Estimated by a model fitted to DFT

- orthorhombic Ba2PdF6(100) covered by hexagonal VB2(10-12): ML-predicted r2SCAN+rVV10 (remark: this method failed a lab check: work of separation) work of separation per unit area 2.13 J/m^2